Properties predicted by machine learning for known or invented materials (not first-principles results)

| formula | symmetry | theory | remark | estimated Eg [eV] |
|---|---|---|---|---|
| ThPtAl₃ | P4/mmm, tetragonal | ML-revTPSS | - | 0.00 |
| LiNdF4 | P3 | ML-r²SCAN | 4f levels left out | 7.71 |
| CuAsPdS4 | Imma | ML-r²SCAN | - | 0.00 |
| Na₁₃Al₂HfS₁₆ | P2₁/m, monoclinic | ML-r²SCAN | - | 0.22 |
| SnIr7 | P-43m | ML-BEEF-vdW | - | 0.00 |
| KNdZnTe₃ | Cmcm, orthorhombic | ML-r²SCAN+rVV10 | 4f levels left out | 1.58 |
| Ag2Al2SeS3 | C2 | ML-r²SCAN | - | 2.31 |
| Zr₃B₂Al | P4/mmm, tetragonal | ML-r²SCAN | - | 0.00 |